Estimates, from a fitted model

Columns: ML-estimated static relative permittivity; ML-estimated enthalpy of formation [eV per atom]; ML-estimated rigidity modulus [GPa]; ML-estimated characteristic Debye temperature [K]
Yb2Mo3H2Se2O17 (P21/m) is 11 -2.03 29.3 322
Ba4AgAu0.95Co0.05O6 is 16 -2.13 35.3 254
LaNbSnO6 is 23 -2.90 58 414
Zn0.07Co2.93O4 is 11 -1.36 79 534
Mo3LiRbSe10 is 11 -0.61 9.3 156
CuNb2Ba3O9 (P-3m1, No. 164) is 36 -2.94 70 402
PbH5C5O6 is 7.6 -0.76 11.3 269
Ba3Y2Cu2Pt0.8Hf0.2O10 is 15 -2.58 53 363
LuNaP4O12 is 6.3 -2.77 32.8 435
Cd3Te3H14N2O16 is 8.0 -0.97 14.0 270
Sn6Li2SrO14 is 15 -2.14 65 460
MgIrB2O6 is 8 -2.21 83 569
Na3Nb3Fe2O12 is 19 -2.47 52 493
Gd2S3O12 is 7.6 -2.39 28.7 364
Cd3Al2O6 is 11 -2.23 45.4 390
ZnSb2 (P2_1/c, No. 14) is 20 -0.13 24.1 234
Sr5Ta3.1Nb0.9O15 is 34 -3.30 66 399
Ni3SO6 (R3, No. 146) is 7.1 -1.41 57 514
Mn0.52Sb0.48O2 is 14 -1.81 81 512
K3Fe2P3N12 is 8 -0.32 26.7 415
Zr2Tl2BaF12 is 14 -3.53 15.9 212
SnGeO4 is 14 -1.96 113 614
Ba2Ho0.92Nd0.08NbCe0.018O6.036 is 40 -3.43 80 429
ZrBaTe3 (Pnma, No. 62) is 35 -1.44 20.9 182
Al1.84Ga0.16O3 is 10 -3.38 143 936
TiSrBr6 is 11 -1.74 8.2 143
Fe3DyBa2O8 is 22 -2.59 68 420
CrZn3Na3N5 is 13 -0.31 43.3 427
CaS2O5 is 6.3 -1.97 13.3 297
PtNa2I4 is 6.8 -0.91 6.2 118
Nb2ZnBa3S9 (P-3m1, No. 164) is 39 -1.66 27.9 261
AgTa0.44Nb0.56O3 is 400 -2.15 68 366